Estimates, from a fitted model

Columns: ML-estimated band gap [electron volts]; ML-estimated room-temperature thermal conductivity [W m⁻¹ K⁻¹]
Ba5Lu4Pt3O17 | 2.47, 2.5
Ca10In6Sn16O51 | 3.95, 3.2
Mo0.26W0.74S0.96Se1.04 | 1.77, 29
Cr3AsP4O16 | 3.19, 3.9
orthorhombic LiAlS2 (Pna21) | 4.97, 10
Si0.99N0.01 | 1.08, 51
Ca2YVO6 | 3.00, 3.0
KNdSnSe4 | 1.93, 0.9
NbMg2P12 | 0.96, 4.2
Li2HfSi2O7 | 7.09, 3.6
C0.95O0.05 | 1.91, 90
SbAg(IO4)2 | 3.05, 1.0
Rb6Zn2ReCl14 | 2.49, 0.55
Ti0.7Hf0.3O2 | 3.35, 3.3
monoclinic MoS2O9 (P21/c) | 3.48, 2.8
K2In3Cu3PdSe14 | 1.08, 0.9
MnGe2(SN)2 | 2.85, 6.7
HfTeSe | 0.47, 3.0
Sm2Na2Te5GeO13 | 3.69, 1.1
B0.9Al0.1P | 2.08, 110
Cs2Dy0.97Er0.03Cu3Te4 | 1.33, 0.68
Ag2Se0.96S0.04 | 0.38, 0.29
Cu0.42Bi1.6Sb0.4Se3 | 0.61, 0.61
In0.1Ga0.9As0.92P0.08 | 1.38, 7.8
Nd0.9Gd0.1B3O6 | 6.88, 4.1
Li1.96Mn0.04SnTeO6 | 3.45, 4.9
Sb2S0.3O2.7 | 2.93, 1.6
Lu0.6Er0.4VO4 | 3.64, 6.4
InO6P5Cl5F5 | 4.86, 1.5
BaLiB0.85As0.15S3 | 3.14, 1.2
KTl0.84S0.3O2.7 | 2.65, 1.4
Mn4H2O5 | 3.55, 4.1